These calculated values have been blurred a little, so none is exact

[approximate HSE06] ordered Hf0.5Zr0.5O2 (space group Pc, no. 7), Al substitutional on Hf adjacent to a La substitutional on Hf, ordered alloy (remark: the host may rearrange around Al_Hf–La_Hf(+2); the host may rearrange around Al_Hf(+1); the host may rearrange around La_Hf(+1)): binding energy for Al_Hf^+ + La_Hf^+ -> (Al_Hf–La_Hf)^2+ (positive if bound) = 1.21 eV
[approximate HSE06] cubic Y2O3 (space group Ia-3, no. 206), Ge substitutional on Y adjacent to the O vacancy: binding energy for Ge_Y^+ + V_O^2+ -> (Ge_Y–V_O)^3+ (positive if bound) = 0.57 eV
[approximate HSE06] baddeleyite-type HfO2, Sr substitutional on Hf adjacent to a Li interstitial defect (remark: the host may rearrange around Sr_Hf–Li_i(+1)): transition level (+/-) above Ev = 1.14 eV
[approximate HSE06] InGaZnO4 (space group P2/m, no. 10), Ga vacancy adjacent to a H interstitial defect, ordered alloy (remark: the host may rearrange around v_Ga–H_i(+1); the host may rearrange around v_Ga(0); v_Ga can rearrange into a lower defect): binding energy for V_Ga^0 + H_i^+ -> (V_Ga–H_i)^+ (positive if bound) = 1.3 eV
[approximate HSE06] monoclinic ZrO2 (space group P21/c, no. 14), C substitutional on O adjacent to an Y substitutional on Zr: binding energy for C_O^2- + Y_Zr^- -> (C_O–Y_Zr)^3- (positive if bound) = -0.17 eV
[approximate HSE06] alpha-quartz SiO2 (space group P3221), Mg on Si's site next to interstitial Na (remark: the host may rearrange around Mg_Si(0)): binding energy for neutral pair from neutral constituents (positive if bound) = 6.87 eV
[approximate HSE06] β-Ga2O3, Mg substitutional on Ga adjacent to the Ga vacancy (remark: Mg_Ga–v_Ga(0) can rearrange into a lower defect; Mg_Ga–v_Ga can rearrange into a lower defect; v_Ga can rearrange into a lower defect): binding energy for neutral pair from neutral constituents (positive if bound) = 0.64 eV
[approximate HSE06] wurtzite GaN (space group P63mc), As on N's site next to a vacancy of Ga (remark: As_N–v_Ga(0) can rearrange into a lower defect; As_N–v_Ga can rearrange into a lower defect): acceptor level (0/-) above Ev = 1.46 eV
[approximate r2SCAN] GaP (space group F-43m, no. 216), vacancy-mediated Sc diffusion on the Ga sublattice, zinc-blende, charge state -3: migration barrier for 3D percolation = 2.23 eV
[approximate HSE06] zinc-blende GaAs (space group F-43m, no. 216), O substitutional on As adjacent to a Se substitutional on As: binding energy for p-type limit, EF = Ev (positive if bound) = -0.31 eV
[approximate HSE06] MgO (space group Fm-3m, no. 225), B substitutional on Mg adjacent to a Sc substitutional on Mg: binding energy for neutral pair from neutral constituents (positive if bound) = 0.46 eV
[approximate HSE06] wurtzite AlN, C substitutional on N adjacent to a S substitutional on N: binding energy for C_N^+ + S_N^+ -> (C_N–S_N)^2+ (positive if bound) = 0.08 eV
[approximate HSE06] beta-Si3N4 (space group P63/m, no. 176), C substitutional on N adjacent to a Ti substitutional on Si: binding energy for C_N^- + Ti_Si^0 -> (C_N–Ti_Si)^- (positive if bound) = -0.1 eV
[approximate HSE06] alpha-Al2O3 (space group R-3c, no. 167), Mg substitutional on Al adjacent to a H interstitial defect: binding energy for Mg_Al^- + H_i^- -> (Mg_Al–H_i)^2- (positive if bound) = -0.43 eV
[approximate HSE06] 4H-SiC (space group P63mc), B on Si's site next to Mg on Si's site (remark: B_Si–Mg_Si can rearrange into a lower defect): binding energy for B_Si^- + Mg_Si^+ -> (B_Si–Mg_Si)^0 (positive if bound) = 0.68 eV
[approximate HSE06] C (space group Fd-3m), Mg on C's site next to interstitial H: donor level (+/0) above Ev = 1.57 eV